ML estimates for known or invented materials:

Formula & Symmetry & Method & Universal elastic anisotropy (A_U) \\
\hline
YTi2AlN & P63/m & ML-r2SCAN & 0.190 \\
Ca3CoFeO6 & P-1 & ML-r²SCAN+U & 0.47 \\